Task: estimate the ML-r2SCAN+SOC result for Zn3O2Se (P3).
Answer: r2SCAN Eg w/ SOC 0.95 eV

Task: estimate the ML-r2SCAN+SOC result for S12H20As12Na2NiO18 (P-1, no. 2).
Answer: r2SCAN Eg w/ SOC 1.86 eV

Task: estimate the ML-r2SCAN+SOC result for GaAlGe5O13 (P-1, no. 2).
Answer: r2SCAN Eg w/ SOC 3.00 eV

Task: estimate the ML-r2SCAN+SOC result for Ca2O(OH)2 (P-3m1, no. 164).
Answer: r2SCAN Eg w/ SOC 4.44 eV